However they are worded, all statements below give machine-learned estimates of the named method's results, not calculations or measurements. Some random noise has been added.

We consider Sn(100) in contact with SnO(001) across an interface containing F at 0.64 monolayer coverage (remark: not checked against measurements), for which the ML-r2SCAN work of separation after relaxation is about 0.25 J/m^2.
This section concerns an interstitial B atom at the interface between Nb3Pt (relaxed from COD 1538015) and Si(110) (remark: an idealized interface), whose solute segregation energy (energy with the dopant at its preferred interface site less that with it in the semiconductor) in ML-r2SCAN is -4.3 eV.
This section concerns the Liᵢ–W_Si complex in Si-I, whose binding energy of the complex for neutral pair from neutral constituents (positive if bound) in ML-HSE06 is 2.0 eV.
We report the ML-HSE06 E_b (neutral defects, isolated defects minus complex) for a Zrᵢ-Hfᵢ pair in α-Ge as about 1.7 eV.
The ML-HSE06 prediction for the pair binding energy (positive = bound) for neutral pair from neutral constituents of substitutional calcium next to substitutional manganese in Si is about 1.89 eV.
The value we adopt for the ML-r2SCAN segregation energy (best interface site versus semiconductor bulk, negative values favour pile-up) of substitutional N on the Si site at the buried interface of TiB2 (AlB2 type)-covered Si(111) (remark: an idealized interface) is -2.97 eV.
Within ML-r2SCAN, the segregation energy (negative when the best interface site is more stable than a site inside the semiconductor) for N at a site normally held by Si located at the Si(100)/PdAs2 boundary (remark: an idealized interface) comes to -2.55 eV.
This section concerns interstitial F next to interstitial O in ZnTe (F-43m), whose binding energy (positive if they attract) (between neutral defects) in ML-HSE06 is about 1.23 eV.
The ML-r²SCAN+rVV10 prediction for the relaxed separation energy per unit area of tetragonal zirconia-type ZrO2(101) covered first with Cl at 3.3 atoms per nm² and then with Pd(001) (remark: this method failed a lab check: a work of adhesion's change between two substrates) is about 0.40 J/m^2.
The E_bind (positive means attraction) for neutral defects for a Sr atom occupying a Si lattice site paired with a Cd atom occupying a Ge lattice site (Sr(Si)–Cd(Ge)) in zinc-blende Si₀.₅Ge₀.₅ (an ordered alloy), according to ML-HSE06, is about 1.6 eV.
Next is a Mn interstitial defect paired with an Al substitutional on Si (Mnᵢ–Al_{Si}) in zinc-blende GeSi (ordered alloy), where ML-HSE06 puts the complex binding energy for neutral pair from neutral constituents (positive means attraction) at about 1.5 eV.
The entry for CuPd(110) on Hf-terminated SrHfO3(101) with C at 10.5 atoms per nm² between them (remark: this method failed a lab check: a work of adhesion's change between two substrates) records the ML-r²SCAN+rVV10 work of separation (relaxed separated slabs minus the joined interface, per unit area, with the impurity on its preferred side) as about 0.9 J/m^2.
